Estimated by a model fitted to DFT

crystal; case; functional; complex binding energy for neutral pair from neutral constituents (positive = bound) [eV]
monoclinic hafnium dioxide; Ag_Hf-As_Hf associate; estimated HSE06; 3.41